# Neural-network predictions for possibly hypothetical materials

Pa4AgGe (I422); ML-r2SCAN; bulk resistivity at room temperature: 82 micro-ohm cm
YPrWO6 (P312); ML-r2SCAN; effective mass of holes: 3.02 mₑ
lanthanum in ruthenium at 650 K; ML-r2SCAN; Gibbs free energy of grain boundary segregation: -1.60 eV
ZnCuSnPbO6 (R-3); ML-r2SCAN; electronic dielectric constant: 5.58
In7GaO12 (C2/c), interstitial H; ML-r2SCAN with HSE06 band edges (remark: further charges may be stable); (+/0) donor level above the valence band: 2.65 eV
TaRu (P4/mmm); ML-r2SCAN; Drude plasma frequency: 6.77 eV
SrHBr(001)/CuBSe₂(101) heterostructure; ML-r2SCAN+rVV10 with HSE06 band edges; valence band offset of SrHBr with respect to CuBSe₂: -2.19 eV
double-layer HfTe₂I₂; ML-r2SCAN+rVV10 (remark: this method failed a lab check); work of separation: 0.236 J m-2
α-FeSi₂ contact on BAs(001); ML-r2SCAN with HSE06 band edges (remark: this method failed a lab check); electron Schottky barrier: 1.31 eV
WAlBaNaO₆(001) surface (P4/nmm), from the bulk band edges; ML-HSE06; ionization potential: 5.43 eV
Cr₅Ni₂B₈Os₂ (P4/mmm); ML-PBEsol; estimated Eg: 0.00 eV
amorphous S-Ge-Se (31 at.% Ge and 30 at.% Se, balance S); ML-r2SCAN+rVV10 (remark: a learned potential made the glass); Young modulus: 14.3 GPa
La2HfO5 (Cmcm); ML-r2SCAN; electronic dielectric permittivity εel (r2SCAN meta-GGA): 3.77
AsCa₂O₇ (P1); ML-r2SCAN; modulus of rigidity: 23.8 GPa
La₀.₅Y₀.₅Al₀.₅Sc₀.₅O₃/KTaO₃, pseudomorphic on KTaO₃(001); an ML model of a dielectric-dependent hybrid + spin-orbit coupling (remark: this method failed a lab check); valence band offset of La₀.₅Y₀.₅Al₀.₅Sc₀.₅O₃ with respect to KTaO₃: 0.01 eV
TiSc₂CaO₆ (R3), point defect La_Ca; ML-r2SCAN with HSE06 band edges (remark: further charges may be stable); (+/0) donor level above the valence band: 4.19 eV